{"compound": "I41md NbAs(001) on P63/mmc MoSe2(0001)", "method": "ML-r²SCAN+rVV10 with HSE06 band edges", "remark": "this method failed a lab check", "Schottky barrier to the conduction band [eV]": 0.56}
{"compound": "cubic LuS (100)/trirutile MgSb₂O₆ (101)", "method": "ML-r²SCAN+rVV10 with HSE06 band edges", "remark": "this method failed a lab check", "Schottky barrier to the conduction band [eV]": -0.20}
{"compound": "tetragonal Mn₂Au (001)/orthorhombic SrN₆ (113)", "method": "ML-r²SCAN+rVV10 with HSE06 band edges", "remark": "this method failed a lab check", "Schottky barrier to the conduction band [eV]": 1.64}
{"compound": "hexagonal NbSe₂ (0001)/orthorhombic Sc₂Te₃ (001)", "method": "ML-r²SCAN+rVV10 with HSE06 band edges", "remark": "this method failed a lab check", "Schottky barrier to the conduction band [eV]": 0.58}
{"compound": "hexagonal PdTe (10-11)/cubic spinel ZnAl₂S₄ (110)", "method": "ML-r²SCAN+rVV10 with HSE06 band edges", "remark": "this method failed a lab check", "Schottky barrier to the conduction band [eV]": 1.36}
{"compound": "I4/mmm Y2BiO2(001) on I-42d CaGeN2(110)", "method": "ML-r²SCAN+rVV10 with HSE06 band edges", "remark": "this method failed a lab check", "Schottky barrier to the conduction band [eV]": 1.63}
{"compound": "L12 NbRh₃ (100)/rhombohedral RbLuS₂ (10-14)", "method": "ML-r²SCAN+rVV10 with HSE06 band edges", "remark": "this method failed a lab check", "Schottky barrier to the conduction band [eV]": 0.72}
{"compound": "R-3m Pt3Te4(0001) on Pnma SrCaGe(001)", "method": "ML-r²SCAN+rVV10 with HSE06 band edges", "remark": "this method failed a lab check", "Schottky barrier to the conduction band [eV]": 0.67}
{"compound": "P-3m1 SiTe2(10-10) on Fm-3m PbSe(110)", "method": "ML-r²SCAN+rVV10 with HSE06 band edges", "remark": "this method failed a lab check", "Schottky barrier to the conduction band [eV]": 0.25}
{"compound": "tetragonal FePt (100)/tetragonal AuI (001)", "method": "ML-r²SCAN+rVV10 with HSE06 band edges", "remark": "this method failed a lab check", "Schottky barrier to the conduction band [eV]": 1.52}
{"compound": "tetragonal Mo₃B₂ (100)/cubic GaSb (110)", "method": "ML-r²SCAN+rVV10 with HSE06 band edges", "remark": "this method failed a lab check", "Schottky barrier to the conduction band [eV]": 0.47}
{"compound": "Fm-3m Co2FeGa(111) on F-43m GaSb(110)", "method": "ML-r²SCAN+rVV10 with HSE06 band edges", "remark": "this method failed a lab check", "Schottky barrier to the conduction band [eV]": 0.44}
{"compound": "Fm-3m Al(110) on Fddd Ag2SO4(111), fit 4", "method": "ML-r²SCAN+rVV10 with HSE06 band edges", "remark": "this method failed a lab check", "Schottky barrier to the conduction band [eV]": 0.61}
{"compound": "orthorhombic Nb₂B₃ (010)/orthorhombic CaZrO₃ (100)", "method": "ML-r²SCAN+rVV10 with HSE06 band edges", "remark": "this method failed a lab check", "Schottky barrier to the conduction band [eV]": 1.29}
{"compound": "face-centered cubic Au (110)/orthorhombic GdScO₃ (001)", "method": "ML-r²SCAN+rVV10 with HSE06 band edges", "remark": "this method failed a lab check; 4f levels left out", "Schottky barrier to the conduction band [eV]": 4.20}
{"compound": "Fm-3m TiN(100) on Pna21 BiInO3(100), fit 2", "method": "ML-r²SCAN+rVV10 with HSE06 band edges", "remark": "this method failed a lab check", "Schottky barrier to the conduction band [eV]": 1.31}